Machine-learning estimates, not calculations

Crystal	Symmetry	Case	Theory	Result
bixbyite In2O3	-	calcium on the indium site paired with sulfur in place of one oxygen atom	estimated HSE06	complex binding energy with E_F at the host's own trapped hole's level 2.34 eV
θ-Al2O3	C2/m	B on the Al sublattice paired with a single Cu atom replacing Al at nearest-neighbour distance	ML-estimated HSE06	binding energy for B_Al(0) + Cu_Al(-1) → B_Al–Cu_Al(-1) 0.32 eV
rutile GeO2	-	As on the O site paired with Sn in place of one Ge atom	estimated HSE06	energy gain upon As_O(+5) + Sn_Ge(0) → As_O–Sn_Ge(+5) 0.23 eV
monoclinic HfO2	-	Hf interstitial directly beside substitutional Re on the Hf site	ML-estimated HSE06	binding energy for E_F pinned at the host's own trapped hole's level -4.77 eV
Hf0.5Zr0.5O2 in hafnia's polar orthorhombic form, with Hf and Zr in alternate (001) planes	-	single Lu atom replacing Hf in the first coordination shell of the Zn-on-Zr substitution	ML-HSE06	pair binding energy at total charge -3 -0.18 eV
beta-Ga2O3	-	extra Co atom between lattice sites adjacent to one Ca atom in place of a host Ga atom	surrogate HSE06	equilibrium binding energy at mid-gap 0.99 eV
diamond cubic Si	-	1NN complex of the Co interstitial with the Si interstitial	surrogate HSE06	binding energy (positive if they attract) (Fermi level at the valence band's top) -0.28 eV
3C-SiC	-	C_Si-Cl_C pair	ML-predicted HSE06	binding energy (positive if they attract) (Fermi level at the valence band's top) 1.36 eV
diamond	-	nearest-neighbor pair of a Cu atom at an interstitial site and a vacancy on the C site	ML-estimated HSE06	binding energy (positive if they attract) (Fermi level at the conduction band's bottom) 6.2 eV
rutile TiO2	-	1NN complex of the P-on-Ti substitution with F at an interstitial site	estimated HSE06	neutral binding energy 2.61 eV
wurtzite AlN	-	As_N-Sc_Al pair	surrogate HSE06	fixed-charge binding energy (q = +1) 0.17 eV
hexagonal GaN	-	Mo_Ga-Be_i pair	ML-HSE06	defect-pair binding energy for Mo_Ga(+3) + Be_i(+2) → Mo_Ga–Be_i(+5) -2.41 eV
β-Si3N4	-	extra Li atom between lattice sites adjacent to the C_N substitutional defect	ML-HSE06	binding energy (positive if they attract) (C_N(0) + Li_i(+1) → C_N–Li_i(+1)) 0.07 eV
cubic BN	-	Ge on B's site next to O on N's site	ML-predicted HSE06	energy released by the reaction Ge_B(+1) + O_N(-1) → Ge_B–O_N(0) 3.49 eV
bulk 2H-MoS2	-	N_i defect and Cl occupying one S site side by side	ML-predicted HSE06	binding energy (positive if they attract) (Cl_S(0) + N_i(-1) → Cl_S–N_i(-1)) 0.51 eV
InGaZnO4	P2/m	Hf_Ga-O_i complex, an ordered alloy	ML-predicted HSE06	pair binding energy at total charge -1 1.51 eV
fluorite CeO2	-	F on O's site next to Ta on Ce's site	estimated HSE06	binding energy of the 0 complex 0.33 eV
cubic BAs	-	N in place of one As atom paired with Y in place of one B atom	surrogate HSE06	binding energy with pair and constituents neutral 1.35 eV
SiGe, ordered as zinc blende (the real alloy is random)	-	substitutional As on the Si site and one O atom in place of a host Si atom on neighbouring sites	estimated HSE06	energy lowering upon pairing, As_Si(+1) + O_Si(-2) → As_Si–O_Si(-1) 0.91 eV
zinc-blende GaAs	-	La_Ga substitutional defect with Sn at a site normally held by Ga as its nearest neighbour	ML-HSE06	binding energy (attraction positive) for La_Ga(0) + Sn_Ga(+1) → La_Ga–Sn_Ga(+1) -0.01 eV